amorphous Si61Sc23Ta16 oxide; ML-r2SCAN meta-GGA (remark: a learned potential made the glass); formation energy: -3.07 eV/atom
Be3CdGe6P8 in P1; ML-r2SCAN meta-GGA (remark: without LO-TO splitting); highest Γ-point phonon frequency: 551 cm^-1
In2SiO5 in Pnma, no. 62; ML-r2SCAN meta-GGA; static relative permittivity: 10.6
amorphous Sb41Ge8Si8Te36Se7; an ML model of a learned potential; density ρ: 5.47 g/cc
MgCd2Hg12Se12S3 in P-1, no. 2, (-112) face; ML-r2SCAN+rVV10; ionization potential: 5.65 eV
FrCr5S8 in C2/m, no. 12, at 300 K; ML-r2SCAN+rVV10; phonon thermal conductivity of the isotopically pure crystal: 6.9 W m-1 K-1
Ca3Ir2Si3 in Cmcm, no. 63; ML-r2SCAN meta-GGA; formation energy from the elements: -0.79 eV/atom
Ba2ZrO4 in I4/mmm, no. 139, (100) face, from the bulk band edges; ML-r2SCAN meta-GGA; ionization potential: 4.30 eV
MnGeO3 (manganese metagermanate) in P-4, no. 81, (110) face; ML-r2SCAN meta-GGA; ionization potential: 5.58 eV
amorphous Fe76B13Ta11; ML-r2SCAN meta-GGA (remark: a learned potential made the glass); formation energy: 0.07 eV/atom
CoAl(110) in contact with NaCl(001) (rock salt structure); ML-r2SCAN+rVV10 with HSE06 band edges; n-type SBH: 3.12 eV
LuTiO in P4/nmm, no. 129; ML-r2SCAN meta-GGA; Drude plasma frequency: 3.19 eV
amorphous In2Mg2O5 on GaN; ML-r2SCAN with hybrid band edges (remark: a learned potential made the glass; this method failed a lab check); electron injection barrier: -1.00 eV
Mg2GaTaN4 in Pmn21, C on N's site, in the growth that favours it most; ML-r2SCAN with HSE06 band edges (remark: further charges may be stable); formation energy (EF = Eg/2): 2.25 eV
RbRh5S8 in C2/m, (310) surface; ML-r2SCAN meta-GGA; γ_surf: 0.68 J/m²
LaPdBi in F-43m, La vacancy; ML-HSE06 hybrid DFT (remark: further charges may be stable); (0/1-) thermodynamic transition level above the valence band edge: 0.00 eV
Mg3TiVH3O10 in P-1; ML-r2SCAN+U (remark: without LO-TO splitting); highest Γ-point phonon frequency: 3775 cm^-1
ZrGa on 6H-SiC(000-1); ML-r2SCAN meta-GGA; interface energy per unit area: 1.82 J/m²
In2Ga4Se9 in Cmcm, no. 63; ML-r2SCAN+rVV10 (remark: without LO-TO splitting); highest Γ-point phonon frequency: 296 cm^-1
Ni3CrO4(SeO4)2 in P-1, no. 2; ML-HSE06 hybrid DFT; predicted energy band gap: 3.62 eV
Ce2Co12P7 in P-6, no. 174; ML-r2SCAN meta-GGA; formation energy from the elements: -0.72 eV/atom
YHf2SiNi2Ge in P2_1/m, no. 11; ML-r2SCAN meta-GGA; Drude plasma frequency: 2.74 eV
K4BaCaScZn2F15 in Cmcm, no. 63; ML-r2SCAN meta-GGA (remark: without LO-TO splitting); highest Γ-point phonon frequency: 543 cm^-1
NiAl(110) in contact with B-terminated MoB2(0001) (rhombohedral MoB2 structure); ML-r2SCAN+rVV10 (remark: this method failed a lab check); interfacial work of separation: 3.31 J/m²
interface between a-Si3Pr4 and 4H-SiC; ML-r2SCAN with hybrid band edges (remark: a learned potential made the glass; this method failed a lab check; 4f levels left out); electron injection barrier: -0.03 eV
FrTl3Br4 in Cmmm, no. 65; ML-r2SCAN+rVV10; formation energy from the elements: -1.18 eV/atom
BeTi2Se4 in Fd-3m, no. 227; ML-r2SCAN meta-GGA; Drude plasma frequency: 1.29 eV
MgPdF6(21-3-2) (R-3)/HgF2(110) (P4_2/mnm); ML-r2SCAN+rVV10 with HSE06 band edges; valence band offset of MgPdF6 with respect to HgF2: -1.80 eV
MnWO4 in P2/c; ML-r2SCAN+U and HSE06; optical permittivity ε_opt: 4.68
amorphous Ta57Ga16Si16Se11; ML-r2SCAN+rVV10 (remark: a learned potential made the glass); modulus of elasticity in tension: 151 GPa
Ta7In2Se13 in P2/m; ML-r2SCAN+rVV10; Drude plasma frequency: 1.76 eV
Nb3Y2C in P4_132, no. 213; ML-DFT (PBEsol); incompressibility: 122 GPa